Task: estimate the ML-r²SCAN with HSE06 band edges result for chlorine substituting for oxygen (ClO) in Gd₄Zr₃O₁₂ (P1̄) (under the most favorable growth conditions for the defect) (remark: further charges may be stable).
Answer: formation energy with Fermi level in mid gap 0.7 eV